Estimates for ideal, clean interfaces

## K(110)/Ti-terminated Ti2AlC(0001) stack
estimated r2SCAN+rVV10 results
remark: this method has passed no lab check, and failed one on pairs that react
ideal work of separation: 0.92 J m⁻²

## Fm-3m ThN(110)/Immm V3B4(001)
estimated r2SCAN+rVV10 results
ideal work of separation: 2.93 J m⁻²

## Pm-3m MgAu(100)/Fm-3m TiC(100)
estimated r2SCAN+rVV10 results
ideal work of separation: 1.88 J m⁻²

## I4/mmm Ca4P2O(001)/Pn-3m SiC2N4(100)
estimated r2SCAN+rVV10 results
ideal work of separation: 0.75 J m⁻²

## P2_1/c SrNb2O6(010)/F-43m InSb(110)
estimated r2SCAN+rVV10 results
ideal work of separation: 0.5 J m⁻²

## P6/mmm HfB2(10-11) on Fm-3m NbN(100)
estimated r2SCAN+rVV10 results
ideal work of separation: 2.68 J m⁻²

## Pm-3m HoTl(100) on R-3m Bi(01-12)
estimated r2SCAN+rVV10 results
ideal work of separation: 1.91 J m⁻²

## Fd-3m ZnRh2O4(100) on I-42d CdSnAs2(100)
estimated r2SCAN+rVV10 results
ideal work of separation: 1.95 J m⁻²

## Fd-3m LaPt2(100) on P-43m Cu3NbSe4(100)
estimated r2SCAN+rVV10 results
remark: this method failed a lab check: work of separation
ideal work of separation: 1.77 J m⁻²

## R-3m BaGeF6(01-12)/Fm-3m SrCl2(110)
estimated r2SCAN+rVV10 results
ideal work of separation: 0.63 J m⁻²

## R-3m Ba2NF(10-14)/P4/nmm BiOI(001)
estimated r2SCAN+rVV10 results
ideal work of separation: 0.51 J m⁻²

## P63/mmc Pm(0001) on C2/m Pt3Si(11-1)
estimated r2SCAN+rVV10 results
ideal work of separation: 3.96 J m⁻²